Estimates for ideal, clean interfaces

film of CaMgC2O6(10-14) [R-3] on CdAs2(100) [I4122] by estimated r2SCAN+rVV10 => work of separation W_sep 0.57 J m-2
film of Pt(111) [Fm-3m] on Rb2TeCl6(111) [Fm-3m] by estimated r2SCAN+rVV10 (remark: this method failed a lab check: work of separation) => work of separation W_sep 0.5 J m-2
film of ZrB12(100) [Fm-3m] on Nb(100) [Im-3m] by estimated r2SCAN+rVV10 => work of separation W_sep 5.21 J m-2
film of WP2(111) [Cmc21] on Pt(111) [Fm-3m] by estimated r2SCAN+rVV10 => work of separation W_sep 3.56 J m-2